Ca2Nb6SF16 in C2/c by ML-DFT (r2SCAN) → energy of formation -3.09 eV/atom
amorphous 43.1Al2O3–19.5In2O3–37.4MgO (mol%) by ML-r2SCAN+rVV10 (remark: a learned potential made the glass) → formation energy -2.78 eV/atom
rhombohedral Zr27Mn9Ge3O14 in R-3m by ML-DFT (r2SCAN) → shear modulus 91 GPa
tetragonal SnSe2 in I-42d, Sn and Se on each other's sites, charge: 0 by ML-r2SCAN+rVV10 → energy to exchange two nearby atoms 2.77 eV
hexagonal YIr2GeSi in P-6 by ML-DFT (r2SCAN) → plasma frequency 3.71 eV
Fm-3m ScB12(100) on Pm-3m CoAl(100), fit 2 by ML-r2SCAN+rVV10 (remark: this method failed a lab check) → work of separation 5.83 J/m²
LiTiIrSi in F-43m by ML-DFT (r2SCAN) → shear modulus 102 GPa
rhombohedral Ca6Dy21Si2 in R3m by ML-DFT (r2SCAN) → energy of formation -0.08 eV/atom